Surrogate-model predictions

zinc-blende ZnS (space group F-43m), Cu_i–Ga_Zn complex
functional: ML-HSE06
complex binding energy (energy released on pairing) for Fermi level at the conduction band minimum: 0.4 eV